# Estimates from a network trained on simulations for known or invented materials

When Zr2AuMn2 in P4/mbm is calculated with ML-r²SCAN, the plasma frequency is 2.90 eV.
When the Ti-W-Ni compound TiWNi₆ in P4/mmm is calculated with ML-r²SCAN, the plasma frequency is 3.42 eV.
We ran ML-r²SCAN on the Ba-Hf compound Ba₃Hf in Pnma and found that its plasma frequency is 1.22 eV.
We ran ML-r²SCAN on the Ta-Rh-Cr compound Ta₄RhCr₅ in P4/mmm and found that its plasma frequency is 4.12 eV.
When the Sr-Ag-Ga compound SrAg₃Ga in I4mm is calculated with ML-r²SCAN, the plasma frequency is 5.07 eV.
When Mo4Nb5Rh in P4/mmm is calculated with ML-r²SCAN, the plasma frequency is 4.99 eV.
When PtNb8Se20 in P2/c is calculated with ML-r²SCAN, the plasma frequency is 1.49 eV.
We ran ML-r²SCAN on the Y-Ni-Ga compound Y₂NiGa₃ in Cm and found that its plasma frequency is 3.37 eV.
We ran ML-r²SCAN on Hf₄GaC₂Se in P-6m2 and found that its plasma frequency is 3.56 eV.
We ran ML-r²SCAN on La5Zn2Cr4Sb7 in I4/mcm and found that its plasma energy in r2SCAN is 1.85 eV.
When the Ba-In-Bi compound Ba₃In₄Bi₄ in Immm is calculated with ML-r2SCAN+rVV10, the plasma frequency is 2.80 eV.
We ran ML-r²SCAN on Ba2In5Si3Ag3Ir6 in P3m1 and found that its plasma frequency is 3.65 eV.
We ran ML-r²SCAN on the Y-La-Au compound Y₂LaAu₆ in C2/m and found that its plasma frequency is 3.76 eV.
When K₃Ag₂FeF₉ (potassium silver iron fluoride) in C2/m is calculated with ML-r2SCAN+U, the plasma frequency is 1.13 eV.
We ran ML-r²SCAN on the Zr-Ir-In compound Zr₆IrIn₂ in P-62m and found that its plasma frequency is 3.45 eV.
We ran ML-r2SCAN+rVV10 on Ca₈NSe₃O₃ in R-3m and found that its plasma frequency is 1.57 eV.